# Predictions of a model fitted to DFT for possibly hypothetical materials (not simulated directly)

- Ti₃MoC₄ (space group Pm3̄m, #221): ML-r2SCAN bulk modulus K 292 GPa
- Sr8AuZn2 (space group Ima2): ML-r2SCAN modulus of rigidity (G) 8.2 GPa
- NdW₄B₄ (space group P4₂/n, #86): ML-r2SCAN (remark: 4f levels left out) predicted E_gap 0.00 eV
- CaCo₁₂B₆(101̄1) slab (space group R3̄m, #166): ML-r2SCAN workfunction 3.81 eV
- Ag₂SiS₃(101̄) (P2₁/c) covered by RbI(110) (Fm3̄m): ML-r2SCAN+rVV10 with HSE06 band edges VBO (RbI − Ag₂SiS₃) -0.80 eV
- Mn₂Cu₇Ni₁₄Sn₂₈Ir (space group R3̄m, #166): ML-r2SCAN electrical resistivity at 300 K 20.0 μΩ cm
- Pb4Mn3NiO12 (space group R3m): ML-HSE06 low-frequency dielectric constant 39.2
- ZnMnV₂O₇ (space group C2, #5): ML-r2SCAN+U effective mass of holes 7.4 m₀
- potassium tetrafluorocobaltate(II) (space group C2/m, #12), at 300 K: ML-r2SCAN+U isotope-pure lattice thermal conductivity (LTC) 1.91 W m-1 K-1
- Si(111) contacted by V₃Sn: ML-r2SCAN interfacial energy σ 0.19 J/m2
- Lu3Au3Sb4 (space group I213): ML-r2SCAN effective mass of holes 1.06 m₀
- CuNb on amorphous SiO2: ML-r2SCAN (remark: a learned potential made the glass) W_sep (unrelaxed) 0.84 J/m2